Estimates, from a fitted model

Columns: ML-estimated energy gap [electron-volts]; ML-estimated zero-frequency dielectric constant; ML-estimated enthalpy of formation from the elements [eV/atom]
TaPO [C2/m] 0.74 23.6 -1.77
K₀.₄As₇.₆S₈.₁ 2.3 13.0 -0.23
Cu1 Na1 S4 Sm2 2.0 14.0 -1.82
CoSCl [P4/nmm] 1.7 7.7 -0.73
NaGa(WO4)2 4.1 11.7 -2.23
CsC₄O₂Cl₂H₃S 3.6 4.59 -0.60
Al0.77In0.23As0.58Sb0.42 1.5 12.3 -0.39
Rb2 S4 Zn3 3.8 9.2 -1.20